Surrogate-model predictions

## TiO2 in I41/amd, +1 state of mobile interstitial F, anatase
estimated HSE06 results
energy barrier for diffusion (excluding formation): 2.02 eV

## InP, Cu(i)^+2, zinc-blende
ML-predicted HSE06 results
migration energy: 0.86 eV

## HfO2 in Pca21, Co_i^-1, polar orthorhombic
ML-predicted r2SCAN results
rate-limiting migration barrier: 1.23 eV

## zinc-blende ZnS, Pd on interstitial sites carrying total charge +3
ML-HSE06 results
hopping barrier for long-range diffusion: 0.86 eV

## Ge, Hf(i)^+2, diamond-cubic
ML-predicted r2SCAN results
diffusion barrier: 1.44 eV

## bixbyite Y2O3, Pd interstitial [+4]
estimated HSE06 results
energy barrier for diffusion (excluding formation): 2.03 eV

## Al2O3, K substituting Al and migrating via a Al vacancy, q = -5, θ-phase
ML-estimated r2SCAN results
diffusion barrier: 2.84 eV

## MgO in Fm-3m, Cr migration by the interstitial mechanism, rock-salt, charge 0
ML-predicted r2SCAN results
hopping barrier for long-range diffusion: 0.48 eV

## 3C-SiC, interstitial Ni with charge +2
estimated r2SCAN results
migration energy: 2.79 eV

## zinc-blende CdTe, interstitial Au atom with charge -1
estimated r2SCAN results
migration energy: 0.71 eV

## AlAs in F-43m, W migration by the interstitial mechanism, zinc-blende, charge +4
estimated HSE06 results
migration barrier: 1.86 eV

## In2O3 in Ia-3, P_O bound to a nearest-neighbour O vacancy with charge +3, bixbyite
ML-estimated r2SCAN results
hopping barrier for long-range diffusion: 2.05 eV

## GaSb, interstitial Hf atoms in charge state +1, zinc-blende
ML-HSE06 results
migration energy: 1.65 eV

## WS2, As in interstitial configuration in charge state -1, bulk 2H
surrogate HSE06 results
energy barrier for diffusion (excluding formation): 1.1 eV

## Cu2O, Fe atom at an interstitial site [+3], cuprite
ML-predicted r2SCAN results
activation energy for migration: 0.39 eV

## Ga2O3, Pd interstitial, q = 0, β-phase
ML-estimated r2SCAN results
energy barrier for diffusion (excluding formation): 0.34 eV

## Sc2O3 in Ia-3, vacancy-assisted W on Sc sites (with V_Sc) in charge state 0, bixbyite
estimated r2SCAN results
diffusion barrier: 3.36 eV

## C54 TiSi2, Ca_Si + V_Si complex
ML-r2SCAN results
energy barrier for diffusion (excluding formation): 1.83 eV

## Si, substitutional Cr on the Si sublattice diffusing with a Si vacancy in charge state +1, diamond-cubic
ML-r2SCAN results
long-range migration barrier: 1.59 eV

## garnet Y3Al5O12, Zr interstitial, q = +2
ML-predicted r2SCAN results
activation energy for migration: 1.41 eV

## zinc-blende GaP, Sr substituting Ga and migrating via a Ga vacancy, q = -4
ML-predicted r2SCAN results
migration barrier: 2.43 eV

## Ni in Fm-3m, vacancy-mediated Sb diffusion, fcc, on Ni's site, paired with a vacancy of Ni
estimated r2SCAN results
migration enthalpy: 1.31 eV

## ZnO, N interstitial with charge +3, wurtzite
estimated r2SCAN results
rate-limiting migration barrier: 1.41 eV

## rock-salt ZrN, interstitially diffusing B
ML-predicted r2SCAN results
energy barrier for diffusion (excluding formation): 1.68 eV